## orthorhombic BaCa$_{2}$AsP [Cmc2$_{1}$]
ML-r2SCAN results
estimated electronic band gap: 1.4 eV